{"formula": "KNdS2", "sg": "R-3m", "case": "(0001) surface, from the bulk band edges", "xc": "ML-HSE06", "remark": "4f levels left out", "ionization energy [eV]": 2.76}
{"formula": "β-Al0.5In0.25Ga1.25O3/β-LuInO3 on a (−201) β-Al0.5Ga1.5O3 substrate", "xc": "an ML model of a dielectric-dependent hybrid+SOC", "remark": "this method failed a lab check", "hole barrier from the first layer into the second [eV]": -0.66}
{"formula": "hexagonal scandium (Sc)", "sg": "P63/mmc", "case": "dilute Sn impurity", "xc": "ML-r²SCAN", "heat of solution from its element [eV]": -1.77}
{"formula": "monoclinic AgNiS3Ti", "sg": "P21/m", "xc": "ML-r2SCAN+rVV10", "bulk modulus [GPa]": 60}
{"formula": "orthorhombic Be2CuGaTe4", "sg": "Cmcm", "xc": "ML-r²SCAN", "electronic permittivity by r2SCAN": 9.1}
{"formula": "non-crystalline Te0.58Se0.27Si0.12Ge0.03", "xc": "ML-r2SCAN+D3", "remark": "a learned potential made the glass", "formation energy [eV/atom]": -0.04}
{"formula": "triclinic VSO4·5H2O", "sg": "P-1", "xc": "ML-r2SCAN+U+rVV10", "bulk modulus [GPa]": 31.3}
{"formula": "orthorhombic Au28Ge29Sn2U21", "sg": "Cmcm", "case": "(131) facet", "xc": "an ML model of the study of adsorption in HSE06 (starting from r2SCAN's structures)", "adsorption energy of S by HSE06 [eV]": -1.93}
{"formula": "InGaO3(0001) (P63/mmc) covered by Dy2O3(110) (Ia-3), fit 2", "xc": "ML-r2SCAN+rVV10 with HSE06 band edges", "remark": "4f levels left out", "valence offset (film less substrate) [eV]": 0.58}
{"formula": "Bi4Pd2O11", "sg": "P-1", "case": "at 300 K", "xc": "ML-r²SCAN", "isotopically pure lattice thermal conductivity [W/(m K)]": 2.11}
{"formula": "monoclinic Cr2O17Sr6Ti2Zr2", "sg": "Cc", "xc": "ML-HSE06", "electronic permittivity": 4.50}
{"formula": "non-crystalline Hf0.39Zr0.23Si0.21Y0.17O1.92", "xc": "ML-r2SCAN with HSE06's shift", "remark": "a learned potential made the glass; this method failed a lab check", "predicted Tauc gap [eV]": 5.50}